Rough figures, taken from calculations and perturbed at random

Q: What does approximate HSE06 give for N on Si's site next to Pt on Si's site in diamond cubic Si (remark: N_Si–Pt_Si(-1) has rearranged away from the named sites)?
A: The transition level below conduction band (+1/-1) is 0.63 eV.

Q: What does approximate HSE06 give for Ba on Hf's site next to In on Hf's site in monoclinic HfO2 (remark: the host may rearrange around Ba_Hf–In_Hf(0); the host may rearrange around Ba_Hf–In_Hf(-1))?
A: The 0/-1 thermodynamic level below the CBM is 4.82 eV.

Q: What does approximate HSE06 give for Si on B's site next to a vacancy of N in cubic BN?
A: The transition level below conduction band (+2/+1) is 3.04 eV.